Estimates, from a fitted model

For each compound: ML-estimated coefficient of thermal expansion [10⁻⁶ K⁻¹]; ML-estimated compression modulus [gigapascals]
Be3Fe2O18Si6 | 2.3 142
N2OTe2 | 21.5 19.4
AsLi3O27RbTa9 | 6.8 141
BHf2O (P6_3/mmc) | 6.9 228
hafnium iridium sulfide (Hf2IrS) | 7.7 185
Co0.7Ni0.3Si2 | 10.2 175
magnesium lithium tantalum oxide (Mg2.6Li0.4Ta6O11) | 6.8 182
CsY(WO4)2 | 9.9 102
F5K3Rh2Se2 | 24.7 38.5
FFeS | 15.7 66
B2GeZr5 | 8.4 136
AgF5Fe2O (Pbca) | 13.1 69
CaBr2O6 (Pa-3) | 33.4 31.7
Hf2Be17 (R-3m) | 8.8 136
Zr2SiGe | 9.3 138
Al5As3O20P2 | 11.3 33.1
sodium potassium fluoride (Na0.97K0.03F) | 33.5 46.8
SeF6 (selenium hexafluoride) (Pnma) | 35.2 7.1
CuI2O2Pb2 | 18.6 28.2
CdSiY0.06P1.94 | 5.3 85
MnFeAgPb | 17.6 77
cobalt zinc oxide (Co0.13Zn0.87O) | 5.5 145
BiCsMo2O8 | 18.3 35.3
Ba2GeO4 (barium orthogermanate) | 14.2 74